Machine-learning estimates for known or invented materials (not first-principles results).

When Cu2CdGeSeS3 (Cm) is calculated with ML-DFT (r2SCAN), the vibrational free energy (298 K) is -21 meV/atom. When La2NiSiO6 (P2_1/c) is calculated with ML-r2SCAN+U, the log moment slope with log volume is 0.00. We ran ML-r2SCAN+rVV10 on a Zn(0001) coating on rutile-type GeO2(110) (remark: this method failed a lab check) and found that its contact angle is 59 degrees. We ran ML-DFT (r2SCAN) on Cl2Cu2In (C2/c) and found that its elastic constant (C12) is 20 GPa.